Properties predicted by machine learning (not first-principles results)

Calculations on a dilute Ca solute in Sb [R-3m] with ML-r2SCAN+rVV10 yield a solution enthalpy referenced to the pure solute element of -1.1 eV. With ML-HSE06, we obtain for amorphous Al82Ga18 oxide (remark: a learned potential made the glass) an estimated electronic gap counting tail states of 4.9 eV. Calculations on amorphous Si42P13S45 with ML-r2SCAN with HSE06's shift (remark: a learned potential made the glass; this method failed a lab check) yield an estimated Tauc band gap of 2.2 eV. Calculations on InAgKSiTe₄ [I-4, #82] with ML-HSE06+D3 yield an estimated band gap of 1.1 eV. With ML-r2SCAN, we obtain for ZnInAlTe₄ [I-4, #82] an ion-clamped dielectric constant of 8. Calculations on the IrTe₂–1L WSi₂N₄ interface with ML-r2SCAN+rVV10 yield an unrelaxed interfacial cleavage energy of 0.3 J/m². With ML-r2SCAN, we obtain for the Ag₅Au₆Ga (110) surface [Pm-3m, #221] a r2SCAN-calculated hydrogen adsorption energy ΔE_H of 0.0 eV. Calculations on the point defect V_S in FrGdZnS₃ [Cmcm, #63] (at the chemical potential limit most favorable to the defect) with ML-r2SCAN+rVV10 with HSE06 band edges (remark: further charges may be stable) yield a formation energy for EF in the middle of the band gap of 1.6 eV. With ML-r2SCAN+rVV10 with HSE06 band edges, we obtain for the P6₃/mmc GaSe(0001)/R3m MoS₂(0001) heterojunction a VBO (GaSe − MoS₂) of 0.2 eV. Calculations on P21/c Ba3As14(010) on Pnma SrH2(001) with ML-r2SCAN+rVV10 with HSE06 band edges yield a VBO (Ba₃As₁₄ − SrH₂) of 0.7 eV. Calculations on interstitial O in SrHgTi2O6 [P42mc] with ML-DD-RSH-CAM (remark: further charges may be stable) yield a (0/1+) charge transition level above the VBM of 1.2 eV. With ML-r2SCAN, we obtain for Li₃Nd₃W₂O₁₂ [Ia-3d, #230] a modulus of elasticity in shear of 72 GPa. With ML-r2SCAN+rVV10, we obtain for a-Hf–Sr–La–O (27.8 at.% Hf, 5.7 at.% Sr, 2.1 at.% La and 64.4 at.% O) (remark: a learned potential made the glass) a formation energy per atom of -3.7 eV/atom. With ML-HSE06, we obtain for the trirutile magnesium bismuthate (001) surface (from the bulk band edges) an ionization potential of 7.7 eV. Calculations on InOTe [Pmma, #51] with ML-HSE06 yield an estimated band gap of 0.0 eV. Calculations on the Fm-3m Na₂Te(111)/F-43m GaSb(111)A heterojunction with ML-r2SCAN+rVV10 with HSE06 band edges yield a VBO (Na₂Te − GaSb) of -1.7 eV. Calculations on the InₓGa₁₋ₓP (x = 0.3125)/In₀.₈₁₂₅Al₀.₁₈₇₅As₀.₁₂₅P₀.₈₇₅ heterojunction on a (110) GaAs substrate with ML-HSE06 with spin–orbit coupling (remark: this method failed a lab check) yield a CBO (In₀.₈₁₂₅Al₀.₁₈₇₅As₀.₁₂₅P₀.₈₇₅ − In₀.₃₁₂₅Ga₀.₆₈₇₅P) of -0.2 eV. Calculations on Bi(0001) on a Zr-terminated ZrB₂(0001) (aluminium diboride type) substrate with ML-r2SCAN+rVV10 (remark: this method failed a lab check) yield a work of interfacial separation per unit area of 1.8 J/m². With an ML model of the study of a defect (r2SCAN, against HSE06's band edges), we obtain for the point defect Co_Al in YAl₇N₈ [Cm, #8] (remark: further charges may be stable) a defect formation energy E_f (EF at midgap, most favorable chemical potentials) of 2.0 eV. With ML-r2SCAN+rVV10, we obtain for La₃CdYSe₇ [P6₃, #173] a modulus of elasticity in shear of 26 GPa. Calculations on the InGaSe₂ (11-23) surface [R3m, #160] with ML-r2SCAN yield an ionization potential of 5.6 eV. With ML-r2SCAN, we obtain for MoCo₃ [P6₃/mmc, #194] a plasma frequency of 2.6 eV. Calculations on Na0.5Ag0.5NbO3/Ba0.5Sr0.5TiO3 on CaTiO3(001) with an ML model of a dielectric-dependent hybrid with spin–orbit coupling (remark: this method failed a lab check) yield a CBO (Ba₀.₅Sr₀.₅TiO₃ − Na₀.₅Ag₀.₅NbO₃) of 0.4 eV. Calculations on a dilute Zr dopant in metallic silver (Ag) with ML-r2SCAN yield a solution enthalpy referenced to the pure solute element of 0.4 eV. With ML-r2SCAN with HSE06's shift, we obtain for a-Zn–Hf–Sc–O (14.5 at.% Zn, 13.7 at.% Hf, 12 at.% Sc and 59.8 at.% O) (remark: a learned potential made the glass; this method failed a lab check) an estimated Tauc band gap of 4.8 eV. Calculations on Bi₂MgO₂Se₂ [P-4m2, #115] with ML-HSE06 yield an ion-clamped dielectric constant of 9. Calculations on TlCoSn₂Hg₂Bi₄O₁₄ [C2, #5] with ML-HSE06 yield an estimated band gap of 2.3 eV. Calculations on the Li₂PrAlO₄ (100) surface [P2₁/c, #14] (from the bulk band edges) with ML-r2SCAN (remark: 4f levels left out) yield an ionization potential of 5.4 eV. Calculations on the Pm-3m LaAlO₃(110)/Fd-3m La₂Hf₂O₇(110) heterojunction with ML-r2SCAN+rVV10 with HSE06 band edges yield a VBO (LaAlO₃ − La₂Hf₂O₇) of -0.1 eV. With ML-r2SCAN, we obtain for KSr₃Ca₁₂Pu₁₆O₄₈ [Fm-3, #202] an E_form of -3.3 eV/atom. With ML-r2SCAN, we obtain for the (001) surface of C4H12BN [P-1] (from the bulk band edges) an ionization potential of 6.1 eV. With an ML model of the study of adsorption in HSE06+D4 (starting from r2SCAN's structures), we obtain for the Sn₂BiSbPt₂F₂ (10-13) surface [P-6c2, #188] a ΔE_ads of H (HSE06-D4) of -0.3 eV.